Output of a DFT surrogate for real and hypothetical materials (not calculations):

| formula | space group | case | functional | remark | result |
|---|---|---|---|---|---|
| Ca2ScNbCr2O10 | P2_1/m | - | ML-r²SCAN+U | - | n-type DOS effective mass 2.8 mₑ |
| indium(III) fluoride | Cmcm | fluorine monovacancy, in the growth limit that most favours this defect | ML-r²SCAN with HSE06 band edges | further charges may be stable | ΔEf(q = 0) with the Fermi energy at the VBM 1.28 eV |
| LaTlPb4O7 | Amm2 | - | ML-HSE06 hybrid DFT | - | predicted direct band gap 2.56 eV |
| TmCu4Ag | F-43m | - | ML-r2SCAN meta-GGA | - | plasmonic figure of merit −ε′/ε″ at 633 nm 0.08 |